Machine-learning estimates, not calculations

4H-SiC, nearest-neighbor pair of a missing Si atom and a Si atom occupying a C site by ML-estimated HSE06 (remark: shallow levels aren't counted) -> E(-1/-2) − E_VBM 2.34 eV
theta-Al2O3 in C2/m, Ge-on-Al substitution paired with the Hf_Al substitutional defect at nearest-neighbour distance by estimated HSE06 (remark: shallow levels aren't counted) -> +2/0 charge-state transition energy above the VBM 4.39 eV
HfZrO4 in Pc, complex of a Fe_Zr substitution and Si replacing a Hf atom, an ordered alloy by ML-HSE06 (remark: shallow levels aren't counted) -> energy of the +2/+1 transition above the valence band top 0.73 eV
quartz-type GeO2, S on O's site next to Y on Ge's site by ML-predicted HSE06 (remark: shallow levels aren't counted) -> 0/-1 thermodynamic level (from VBM) 2.94 eV